Machine-learning estimates, not calculations

P42/mnm CrO2(110) on I-42m Cu2CdSiTe4(001) by ML-r2SCAN+rVV10 (remark: this method failed a lab check: work of separation) -> work of separation 0.95 J/m²
ZrC (100) on top of ScGe (010) by ML-r2SCAN+rVV10 -> work of separation 1.84 J/m²
P42/mnm MoO2(100) on Pnma Sr2Sn(100) by ML-r2SCAN+rVV10 (remark: this method failed a lab check: work of separation) -> work of separation 1.59 J/m²
InSe (0001) [P63/mmc] on top of PtF4 (010) by ML-r2SCAN+rVV10 -> work of separation 0.39 J/m²
Mo2GaC (10-10) on top of CaO2H2 (0001) by ML-r2SCAN+rVV10 (remark: this method failed a lab check: work of separation) -> work of separation 0.34 J/m²
V3Ge (110) on top of CuSe2 (001) by ML-r2SCAN+rVV10 -> work of separation 4.74 J/m²
SrPd5 (0001) on top of PrH2 (110) by ML-r2SCAN+rVV10 -> work of separation 2.89 J/m²
BiAlO3 (11-20) on top of ScAuSn (110) by ML-r2SCAN+rVV10 -> work of separation 2.22 J/m²
YAg (111) on top of MgS (100) by ML-r2SCAN+rVV10 (remark: this method failed a lab check: work of separation) -> work of separation 0.97 J/m²
fcc Co (100) on top of TaC (100) by ML-r2SCAN+rVV10 -> work of separation 3.06 J/m²
P213 PdGa(100) on R-3c Al2O3(01-12) by ML-r2SCAN+rVV10 (remark: this method failed a lab check: work of separation) -> work of separation 1.22 J/m²
Fd-3m LuIr2(100) on Fm-3m Cs2ZrCl6(100) by ML-r2SCAN+rVV10 (remark: this method failed a lab check: work of separation) -> work of separation 0.5 J/m²